CaTiNi₄Cd₂ (P-6m2, No. 187)
functional: ML-r²SCAN
shear modulus: 35.7 GPa

Nd3AsTe3 (P21/c)
functional: ML-r²SCAN
shear modulus: 27.3 GPa

VScO₃ (P6₃cm, No. 185)
functional: ML-r2SCAN+U
direction-averaged coefficient of linear thermal expansion (CLTE) at 300 K: 7.0 ×10⁻⁶ K⁻¹

amorphous La74Nb26 oxide
functional: ML-r2SCAN+rVV10
remark: a learned potential made the glass
mass density ρ_m: 5.92 g/cm^3

non-crystalline Se₀.₆₅In₀.₂₁Te₀.₁₄
functional: ML-r2SCAN+rVV10
remark: a learned potential made the glass
Young's modulus: 23.1 GPa

Cs₂PtH₆ (Cmce, No. 64)
functional: ML-r²SCAN
static relative permittivity: 6.51

Li2TiHF7 (I-4)
functional: ML-r²SCAN
predicted E_g: 5.32 eV

MgTiNiIn (P4mm)
functional: ML-r²SCAN
bulk modulus K: 87 GPa

Sc4Mo12C21 (P-62m), (11-20) surface
functional: ML-r²SCAN
surface energy σ: 2.57 J m⁻²

a-Sn₀.₆Ta₀.₄O₂.₂–GaN interface
functional: ML-r2SCAN with hybrid band edges
remark: a learned potential made the glass; this method failed a lab check
electron tunneling barrier: 0.03 eV

1L-HfS₂ contacted by IrTe₂
functional: ML-r2SCAN+rVV10
work of adhesion W_adh for rigid separation: 0.26 J m⁻²

K₆Ge₃Pd₁₁Au₃ (I4/mmm, No. 139)
functional: ML-r²SCAN
ΔH_f: -0.30 eV/atom

LuAl₃O₆ (C2/c, No. 15)
functional: ML-HSE
predicted E_g: 6.20 eV

NaTaO₃/SrSn₀.₇₅Ti₀.₂₅O₃ heterojunction on a (001) La₀.₅Bi₀.₅LuO₃ substrate
functional: an ML model of a dielectric-dependent hybrid+SOC
remark: this method failed a lab check
hole barrier from NaTaO₃ into SrSn₀.₇₅Ti₀.₂₅O₃: 0.38 eV

SmNbO4 (C2/c), neutral Nb vacancy, Nb-rich
functional: ML-r²SCAN
defect formation energy: 13.96 eV

MgSc3Co10Cu3 (P4mm), Co and Cu on each other's sites, charge: 0
functional: ML-r²SCAN
antisite pair formation energy (nearby sites): -0.18 eV